Estimates, from a fitted model

# ML-estimated fundamental band gap [eV]
ScWClO4: 3.9
Cr0.2Fe1.8Se3: 0.40
BaZr0.75Fe0.25O3: 2.7
BTePd [#194]: 1.0
Rb0.1Ag2.9AsO4 [#218]: 1.8
ScGaCaO4: 5.3
Na0.06Ti0.94O2 [#141]: 3.3
Sr1.97Eu0.03Si5N8: 3.9